Formula, Method, Remark, Conduction band step from K0.5Ag0.5TaO3 to PbHf0.25Ge0.75O3 [eV]
K0.5Ag0.5TaO3/PbHf0.25Ge0.75O3 heterojunction on NaTaO3(001), an ML model of a dielectric-dependent hybrid with spin–orbit coupling, this method failed a lab check, 0.1